| Formula | Space group | Method | Interband ε_2 averaged over 800–2500 nm |
|---|---|---|---|
| YRh4Zn2Al | R-3m | ML-DFT-r2SCAN | 28.9 |